compound & space group & theory & result \\
\hline
cubic RbBaPdTaO$_6$ & F-43m & ML-r²SCAN & electronic dielectric constant 7.90 \\
monoclinic ZnFe$_3$InGa$_4$TiO$_{15}$ & C2 & ML-r²SCAN & ε$_∞$ (r2SCAN) 4.91 \\
cubic ordered Zr$_{0.75}$Ti$_{0.25}$O$_2$ & P-43m & ML-r²SCAN & ε$_∞$ (r2SCAN) 5.37 \\
monoclinic Ba$_3$MnCu$_2$Se$_6$O$_{18}$ & C2/c & ML-HSE & electronic dielectric constant 3.25 \\